1. 1L WSSe (Se side down) supported on NiSi2(111): ML-r2SCAN+rVV10 unrelaxed work of separation W_sep 0.36 J m⁻²
2. 1L PtSe2 supported on TiSe2: ML-r2SCAN+rVV10 unrelaxed work of separation W_sep 0.28 J m⁻²
3. monolayer GaTe on NbN(100): ML-r2SCAN+rVV10 unrelaxed work of separation W_sep 0.86 J m⁻²
4. 1L GaS supported on Hf(0001): ML-r2SCAN+rVV10 unrelaxed work of separation W_sep 5.47 J m⁻²
5. 1L WSi2N4 supported on Pb(110): ML-r2SCAN+rVV10 unrelaxed work of separation W_sep 0.29 J m⁻²
6. 1L BiOBr supported on HfTe2: ML-r2SCAN+rVV10 unrelaxed work of separation W_sep 0.20 J m⁻²
7. 1L arsenene supported on Ag(111): ML-r2SCAN+rVV10 unrelaxed work of separation W_sep 0.83 J m⁻²
8. 1L HfS2 supported on Re(10-10): ML-r2SCAN+rVV10 unrelaxed work of separation W_sep 2.18 J m⁻²
9. 1L α-In2Se3 (tetrahedral In down) supported on Y(0001): ML-r2SCAN+rVV10 unrelaxed work of separation W_sep 5.78 J m⁻²
10. monolayer SnSe2 on NiTe2: ML-r2SCAN+rVV10 unrelaxed work of separation W_sep 0.32 J m⁻²
11. 1L MoSe2 supported on TiTe2: ML-r2SCAN+rVV10 unrelaxed work of separation W_sep 0.28 J m⁻²
12. 1L HfSe2 supported on NiAl(110): ML-r2SCAN+rVV10 unrelaxed work of separation W_sep 0.50 J m⁻²
13. 1L MoSi2N4 supported on Fe(110): ML-r2SCAN+rVV10 unrelaxed work of separation W_sep 0.44 J m⁻²
14. 1L GaTe supported on ZrSiS: ML-r2SCAN+rVV10 unrelaxed work of separation W_sep 0.29 J m⁻²
15. 1L SnO supported on 1T-TaSe2: ML-r2SCAN+rVV10 unrelaxed work of separation W_sep 0.24 J m⁻²
16. monolayer MoSSe (Se side down) on Ta2Se: ML-r2SCAN+rVV10 unrelaxed work of separation W_sep 0.34 J m⁻²